Machine-learning estimates, not calculations

[surrogate HSE06] 4H-SiC, interstitial Cr next to interstitial K: neutral-state association energy = 1.16 eV
[ML-HSE06] beta-Si3N4, Al on Si's site next to Li on Si's site: fixed-charge binding energy (q = -3) = -0.86 eV
[estimated HSE06] θ-Al2O3, one C atom in an interstitial position and Ni occupying one Al site on neighbouring sites: fixed-charge binding energy for Ni_Al(0) + C_i(+1) → Ni_Al–C_i(+1) = 2.04 eV
[estimated HSE06] HfO2 (space group Pca21), first-neighbour pair formed by interstitial Co and one Sc atom in place of a host Hf atom: binding energy for all-neutral constituents = 4.11 eV
[ML-predicted HSE06] crystalline InGaZnO4, with Ga and Zn ordered in rows, Ba-on-In substitution next to one Fe atom in place of a host Ga atom (remark: shallow levels aren't counted): ε(0/-1) referenced to the valence band edge = 0.98 eV
[estimated HSE06] SiO2 (space group P3221), H migration by the interstitial mechanism, α-quartz, charge -1: long-range migration barrier = 0.85 eV
[ML-predicted HSE06] fluorite CaF2, Sb interstitial with charge -1: diffusion barrier = 0.76 eV
[ML-predicted HSE06] zinc-blende SiGe (space group F-43m), one Cu atom in an interstitial position and As substituting for Si on neighbouring sites, an ordered alloy (remark: shallow levels aren't counted): ε(+2/0) − E_V = 0.59 eV
[estimated HSE06] bixbyite In2O3, O on In's site next to interstitial Be: energy lowering upon pairing, O_In(-1) + Be_i(+2) → O_In–Be_i(+1) = 2.66 eV
[ML-predicted HSE06] AlN (space group P63mc), diffusing Y interstitials, q = +1, wurtzite: activation energy for migration = 1.36 eV
[ML-HSE06] tetragonal rutile SnO2, Ge on Sn's site next to interstitial Sn: binding energy (positive if they attract) (Fermi level at mid-gap) = 0.75 eV
[surrogate HSE06] Hf0.5Zr0.5O2 in hafnia's polar orthorhombic form, with Hf and Zr in alternate (001) planes, As on Hf's site next to Ga on O's site (remark: shallow levels aren't counted): energy of the -4/-5 transition above the valence band top = 5.21 eV
[ML-predicted HSE06] TiO2, diffusing F interstitials in charge state -1, rutile: rate-limiting migration barrier = 0.68 eV
[estimated HSE06] hexagonal BN, complex of the H_i defect and Fe occupying one B site at nearest-neighbour separation: fixed-charge binding energy (q = -1) = 1.42 eV
[ML-estimated HSE06] wurtzite GaN, vacancy-mediated P_N (V_N partner) in the -1 charge state: kinetic barrier to long-range diffusion = 4.36 eV
[ML-estimated HSE06] cuprite Cu2O, Ga on O's site next to Sb on Cu's site (remark: shallow levels aren't counted): energy of the +1/0 transition above the valence band top = 1.62 eV
[ML-HSE06] diamond cubic Si (space group Fd-3m), interstitial sodium beside a Mn_i interstitial (remark: shallow levels aren't counted): ε(+1/0) above the valence band maximum = 1.06 eV
[ML-HSE06] β-Ga2O3, Si on Ga's site next to Ta on Ga's site: binding energy of the complex formed via Si_Ga(+1) + Ta_Ga(+2) → Si_Ga–Ta_Ga(+3) = -0.51 eV
[estimated HSE06] MgO (space group Fm-3m), Ag on Mg's site next to interstitial Mg: defect-pair binding energy for Ag_Mg(0) + Mg_i(+2) → Ag_Mg–Mg_i(+2) = 0.36 eV
[estimated HSE06] zinc-blende GaAs, 1NN complex of the K-on-Ga substitution with a single Sn atom replacing Ga: binding energy of the complex formed via K_Ga(-2) + Sn_Ga(+1) → K_Ga–Sn_Ga(-1) = 0.51 eV
[ML-HSE06] rhombohedral LaAlO3, Ge_Al-Si_Al complex (remark: shallow levels aren't counted): +1/0 level relative to the VBM = 5.24 eV
[ML-predicted r2SCAN] ZrO2 (space group P21/c), Se_O + V_O complex with charge 0, monoclinic: migration enthalpy = 2.81 eV
[ML-HSE06] zinc-blende InP (space group F-43m), vacancy of In next to interstitial F (remark: shallow levels aren't counted): +1/0 level relative to the VBM = 0.33 eV
[estimated r2SCAN] CdTe, N_Te + V_Te complex, q = -1, zinc-blende: migration barrier = 2.06 eV
[estimated HSE06] zinc monoxide, vanadium in an interstitial position adjacent to substitutional cadmium on the zinc site: pair binding energy for (Cd_Zn–vanadium_i)^{2+} from Cd_Zn^{0} + vanadium_i^{2+} (isolated defects minus complex) = 0.24 eV
[ML-HSE06] hexagonal La2O3 (space group P-3m1), nearest-neighbour pair of one Fe atom in place of a host La atom and Si occupying one La site: binding energy evaluated at the conduction band's bottom = 0.35 eV
[ML-HSE06] zinc-blende GaSb, B substituting for Ga paired with La substituting for Ga: defect-pair binding energy for B_Ga(0) + La_Ga(0) → B_Ga–La_Ga(0) = 0.25 eV
[ML-HSE06] diamond-cubic Ge (space group Fd-3m), interstitial Cu as a nearest neighbour of an extra Li atom between lattice sites (remark: shallow levels aren't counted): +2/0 ionization level above the VBM = 0.64 eV
[ML-estimated r2SCAN] ZnS (space group F-43m), +4 state of Ru interstitial, zinc-blende: migration barrier = 1.43 eV
[ML-estimated HSE06] diamond, Li substituting for C adjacent to a single Be atom replacing C (remark: shallow levels aren't counted): -2/-3 thermodynamic level (from VBM) = 4.58 eV
[ML-predicted HSE06] bixbyite Y2O3, N at an O site paired with an extra, interstitial Li atom: binding energy of the pair in charge state +1 = 0.12 eV
[ML-predicted r2SCAN] BAs, Si on interstitial sites [+2], zinc-blende: migration barrier = 1.59 eV